Values estimated by a neural network for real and hypothetical materials.

ML-r²SCAN run on ZrSnZnAl (Pmmm) finished: formation energy = -0.33 eV/atom
ML-r2SCAN with HSE06 band edges run on BaCsScS3 (Cmcm), Cs on Sc's site, in the growth that favours it most (remark: further charges may be stable) finished: formation energy with Fermi level in mid gap = 2.21 eV
ML-r²SCAN run on Ti-Nb-Co compound Ti4NbCo5 (#123) finished: formation energy = -0.34 eV/atom
ML-r²SCAN run on Nb7Ti5Zn2Si22 (niobium titanium zinc silicide) (#123) finished: formation energy = -0.53 eV/atom